# Neural-network predictions for possibly hypothetical materials (not simulated directly)

With ML-r2SCAN+rVV10, we obtain for amorphous Sb₁₆As₆Te₃₀S₄₈ (remark: a learned potential made the glass) a mass per unit volume of 4.33 g cm⁻³. Calculations on amorphous Zr73Ta25Ba2 oxide with ML-r2SCAN+rVV10 (remark: a learned potential made the glass) yield a mass per unit volume of 6.24 g cm⁻³. With ML-r2SCAN+rVV10, we obtain for amorphous 70.9Sc₂O₃–29.1ZrO₂ (mol%) (remark: a learned potential made the glass) a mass per unit volume of 4.20 g cm⁻³. Calculations on amorphous Si₀.₅₈Al₀.₂₇La₀.₁₅O₁.₁₃₁N₀.₄₄ with ML-r2SCAN+rVV10 (remark: a learned potential made the glass) yield a mass per unit volume of 3.48 g cm⁻³.